Rough figures, taken from calculations and perturbed at random.

For the pair binding energy for neutral defects (> 0 is attractive) for a substitutional Na impurity at the Zn site complexed with a substitutional Na impurity at the Zn site in wurtzite zinc oxide (remark: a level of Na_Zn may be missing), the approximate HSE06 value is about 0.4 eV.
For a substitutional Ga impurity at the Sn site complexed with a Sn monovacancy in α-tin monoxide (P4/nmm, No. 129), approximate HSE06 gives the pair binding energy for neutral defects (> 0 is attractive) as about 1.24 eV.
The value we adopt for the approximate HSE06 pair binding energy for neutral defects (> 0 is attractive) of a substitutional Mg impurity at the Al site complexed with a substitutional Sc impurity at the Al site in 2H-aluminum nitride is about -0.2 eV.
Note on a substitutional Ti impurity at the Zr site complexed with a Zr monovacancy in m-zirconium dioxide (remark: the host may rearrange around Ti_Zr–v_Zr(0); Ti_Zr–v_Zr can rearrange into a lower defect; the host may rearrange around v_Zr(0); v_Zr can rearrange into a lower defect): pair binding energy for neutral defects (> 0 is attractive) with approximate HSE06 is 0.89 eV.
According to approximate HSE06, the pair binding energy for neutral defects (> 0 is attractive) for a substitutional As impurity at the Ge site complexed with a substitutional Si impurity at the Ge site in argutite (germania) equals -0.1 eV.
The value we adopt for the approximate HSE06 pair binding energy for neutral defects (> 0 is attractive) of a substitutional C impurity at the O site complexed with an interstitial H atom in sapphire (aluminum oxide) is about 4.6 eV.
For a substitutional Al impurity at the Zr site complexed with a substitutional Y impurity at the Zr site in monoclinic zirconium dioxide (P2<sub>1</sub>/c, No. 14) (remark: the host may rearrange around Al_Zr–Y_Zr(0)), the approximate HSE06 pair binding energy for neutral defects (> 0 is attractive) is 1.8 eV.
When O on C's site next to O on C's site in 4H-SiC (P63mc) is treated with approximate HSE06, the pair binding energy for neutral defects (> 0 is attractive) is about 1.67 eV.
The approximate HSE06 result for the pair binding energy for neutral defects (> 0 is attractive) of a substitutional Al impurity at the Zr site complexed with a substitutional Si impurity at the Hf site in HZO (Pc, No. 7, ordered alloy) is about 0.63 eV.
For a substitutional Mg impurity at the B site complexed with a N monovacancy in hexagonal boron nitride, the pair binding energy for neutral defects (> 0 is attractive) at the approximate HSE06 level of theory is about 6.5 eV.
Result for a substitutional Pt dopant complexed with a substitutional Se dopant in silicon-I, approximate HSE06 level, pair binding energy for neutral defects (> 0 is attractive): about 1.92 eV.
